Estimated by a model fitted to DFT

We ran estimated HSE06 on the nearest-neighbour pair of the Lu_Hf substitutional defect and an interstitial K atom in baddeleyite-type HfO2 and found that its binding energy (positive if they attract) (Lu_Hf(0) + K_i(+1) → Lu_Hf–K_i(+1)) is 0.18 eV.

When the La-on-Sr substitution directly beside substitutional Zn on the Ti site in tetragonal SrTiO3 (I4/mcm) is calculated with surrogate HSE06, the defect-pair binding energy for La_Sr(+1) + Zn_Ti(-2) → La_Sr–Zn_Ti(-1) is 0 eV.

We ran surrogate HSE06 on Be on In's site next to Nb on In's site in bixbyite In2O3 (Ia-3) and found that its binding energy associated with Be_In(0) + Nb_In(+2) → Be_In–Nb_In(+2) is 0.37 eV.

We ran ML-estimated HSE06 on the C_Si-Zn_Si complex in α-quartz SiO2 and found that its binding energy (positive if they attract) (C_Si(+1) + Zn_Si(0) → C_Si–Zn_Si(+1)) is 1.33 eV.

We ran ML-predicted HSE06 on the Zn_Mo-Mn_i complex in 2H-MoS2 (P63/mmc) and found that its binding energy (positive if they attract) (Fermi level at mid-gap) is 2.47 eV.

When Ag at a site normally held by Zr next to a single Sc atom replacing Zr in monoclinic ZrO2 (P21/c) is calculated with estimated HSE06, the fixed-charge binding energy (q = -4) is -0.41 eV.

When a vacancy of Ga next to interstitial Be in β-Ga2O3 is calculated with surrogate HSE06, the fixed-charge binding energy for v_Ga(-2) + Be_i(+2) → v_Ga–Be_i(0) is 3.87 eV.

We ran ML-estimated HSE06 on a Ca_Zr substitution next to interstitial Co in Hf0.5Zr0.5O2 in hafnia's polar orthorhombic form, with Hf and Zr in alternate (001) planes and found that its binding energy (positive if they attract) (Fermi level at the host's own trapped hole's level) is 0.51 eV.

When a single Au atom replacing Si as a nearest neighbour of Be on the Si sublattice in diamond cubic Si (Fd-3m) is calculated with ML-estimated HSE06, the binding energy for all-neutral constituents is 1.84 eV.

We ran estimated HSE06 on a nearest-neighbor pair of interstitial O and a Co interstitial in 3C-SiC and found that its binding energy (positive if they attract) (between neutral defects) is 0.67 eV.

We ran estimated HSE06 on the Ca_Ga-Ni_i pair in In0.5Ga0.5As, with In and Ga in alternate (001) planes (the real alloy is mostly random) and found that its binding energy of the pair in charge state 0 is 0.47 eV.

When substitutional Na on the Ga sublattice paired with a N_i interstitial in zinc-blende GaAs is calculated with estimated HSE06, the binding energy (attraction positive) for Na_Ga(-2) + N_i(+1) → Na_Ga–N_i(-1) is 1.22 eV.